Estimates for ideal, clean interfaces

Within ML-estimated r2SCAN+rVV10, orthorhombic V3B4 (001) on a tetragonal AgInS2 (101) substrate (remark: this method failed a lab check: work of separation) is found to have a work of separation (WoS) of 2.23 J/m2.
C40 TaGe2 (10-11) on an orthorhombic HfSi2 (010) substrate was studied in ML-estimated r2SCAN+rVV10, where its work of separation (WoS) equals 3.19 J/m2.
L21 Co2MnAl (100) on a body-centered tetragonal In (101) substrate was studied in ML-estimated r2SCAN+rVV10, where its work of separation (WoS) equals 2.62 J/m2.
Within ML-estimated r2SCAN+rVV10, a Tl (0001) coating on NaTaO3 (010) (orthorhombic perovskite structure) (remark: this method failed a lab check: a work of adhesion's change between two substrates) is found to have an interfacial cleavage energy of 0.47 J/m2.
tetragonal W2B (001) on a hexagonal LaZn5 (10-10) substrate was studied in ML-estimated r2SCAN+rVV10, where its work of separation (WoS) equals 3.53 J/m2.
Within ML-estimated r2SCAN+rVV10, P4/mmm MnIr(112) on Pnma Sr2Ge(100) (remark: this method failed a lab check: work of separation) is found to have a work of separation (WoS) of 2.09 J/m2.
Within ML-estimated r2SCAN+rVV10, tetragonal Mo5Si3 (101) on an orthorhombic Si2N2O (100) substrate (remark: this method failed a lab check: work of separation) is found to have a work of separation (WoS) of 3.06 J/m2.
tetragonal MnO2 (101) on an orthorhombic AlInN2 (010) [wurtzite (10-10)] substrate was studied in ML-estimated r2SCAN+rVV10, where its work of separation (WoS) equals 1.66 J/m2.